Machine-learning estimates, not calculations

surrogate r²SCAN+rVV10 predicts that P21/c Bi2O3(010) on Imma MgB7(011) has an ideal work of separation of 1.82 J m⁻².

surrogate r²SCAN+rVV10 predicts that InSe(0001) (P63/mmc) on a RbBr(100) substrate has an ideal work of separation of 0.19 J m⁻².

surrogate r²SCAN+rVV10 gives Cs2HgO2(101) on a PbTi3O7(001) substrate an ideal work of separation of 0.42 J m⁻².

surrogate r²SCAN+rVV10 gives F-43m BN(111)A on R-3c CaCO3(0001) an ideal work of separation of 1.64 J m⁻².

surrogate r²SCAN+rVV10 predicts that Ti(10-11) on a LaYO3(110) substrate (remark: this method failed a lab check: work of separation) has an ideal work of separation of 2.39 J m⁻².

surrogate r²SCAN+rVV10 predicts that Bi2Ir2O7(100) on a K2Se(110) substrate (remark: this method failed a lab check: work of separation) has an ideal work of separation of 1.08 J m⁻².

surrogate r²SCAN+rVV10 predicts that Mo2N(001) on a LaPd3(110) substrate has an ideal work of separation of 2.98 J m⁻².

surrogate r²SCAN+rVV10 predicts that LaPt2(110) on a Li2AgSb(110) substrate (remark: this method failed a lab check: work of separation) has an ideal work of separation of 1.8 J m⁻².

surrogate r²SCAN+rVV10 predicts that a Hf(0001) coating on LiF(001) (remark: this method failed a lab check: a work of adhesion's change between two substrates) has an ideal work of separation of 0.54 J m⁻².

surrogate r²SCAN+rVV10 gives PrMg2(110) on an AgCoO2(10-10) substrate (remark: this method failed a lab check: work of separation) an ideal work of separation of 2.88 J m⁻².

surrogate r²SCAN+rVV10 predicts that Pnma ZrGe(010) on I4/mcm Ir3Si(001) has an ideal work of separation of 4.45 J m⁻².

surrogate r²SCAN+rVV10 gives Aem2 Ta3S2(010) on P6/mmm YGa2(11-20) an ideal work of separation of 1.09 J m⁻².

surrogate r²SCAN+rVV10 predicts that TiH2(101) on a MgB2(10-11) substrate has an ideal work of separation of 2.27 J m⁻².

surrogate r²SCAN+rVV10 predicts that LaRh2(110) on a Mg(0001) substrate has an ideal work of separation of 2.47 J m⁻².

surrogate r²SCAN+rVV10 predicts that LiF(100) on a cubic GeTe(100) substrate has an ideal work of separation of 0.21 J m⁻².

surrogate r²SCAN+rVV10 gives CrB(111) on a Sr4As2O(001) substrate (remark: this method failed a lab check: work of separation) an ideal work of separation of 1.16 J m⁻².